Estimates for ideal, clean interfaces

- orthorhombic Pt$_3$Ge$_2$(001) on orthorhombic YSi(010): ML-predicted r²SCAN+rVV10 interfacial work of separation 2.4 J/m^2
- cubic Pd$_3$Sn(110) on cubic BaSnO$_3$(100): ML-predicted r²SCAN+rVV10 (remark: this method failed a lab check: work of separation) interfacial work of separation 1.8 J/m^2
- cubic Co$_2$FeAl(100) on rhombohedral ZrCl$_2$(0001): ML-predicted r²SCAN+rVV10 (remark: this method failed a lab check: work of separation) interfacial work of separation 0.7 J/m^2
- R-3 BaSnF6(01-12) on Fm-3m LiCl(100): ML-predicted r²SCAN+rVV10 interfacial work of separation 0.5 J/m^2
- tetragonal YSi$_2$(001) on monoclinic Ni$_3$Sn$_4$(001): ML-predicted r²SCAN+rVV10 interfacial work of separation 2.3 J/m^2
- tetragonal NbGa$_3$(001) on trigonal BaMg$_2$P$_2$(10$\bar{1}$1): ML-predicted r²SCAN+rVV10 (remark: this method failed a lab check: work of separation) interfacial work of separation 1.1 J/m^2
- tetragonal Pd$_4$S(110) on trigonal Te(10$\bar{1}$0): ML-predicted r²SCAN+rVV10 (remark: this method failed a lab check: work of separation) interfacial work of separation 2.2 J/m^2
- P-31m Ta2N(0001) on Pnnm InS(010): ML-predicted r²SCAN+rVV10 (remark: this method failed a lab check: work of separation) interfacial work of separation 3.7 J/m^2
- trigonal CaMg$_2$N$_2$(10$\bar{1}$1) on tetragonal MgSiAs$_2$(110): ML-predicted r²SCAN+rVV10 interfacial work of separation 0.7 J/m^2
- tetragonal MgF$_2$(110) on trigonal CuScS$_2$(11$\bar{2}$0): ML-predicted r²SCAN+rVV10 interfacial work of separation 1.1 J/m^2
- cubic Pt(100) on rhombohedral Bi$_2$Te$_2$Se(0001): ML-predicted r²SCAN+rVV10 (remark: this method failed a lab check: work of separation) interfacial work of separation 1.6 J/m^2
- orthorhombic SrRuO$_3$(010) on hexagonal WS$_2$(0001): ML-predicted r²SCAN+rVV10 (remark: this method failed a lab check: work of separation) interfacial work of separation 0.8 J/m^2
- cubic YB$_{12}$(111) on cubic HfB$_{12}$(111): ML-predicted r²SCAN+rVV10 interfacial work of separation 6.6 J/m^2
- cubic Mo$_3$Ge(111) on trigonal La$_2$O$_2$S(0001): ML-predicted r²SCAN+rVV10 (remark: this method failed a lab check: work of separation) interfacial work of separation 2.5 J/m^2
- cubic HoHg(111) on cubic CdSe(100): ML-predicted r²SCAN+rVV10 (remark: this method failed a lab check: work of separation) interfacial work of separation 2.3 J/m^2
- tetragonal NbAs(001) on tetragonal Mn$_2$Au(001): ML-predicted r²SCAN+rVV10 interfacial work of separation 4.7 J/m^2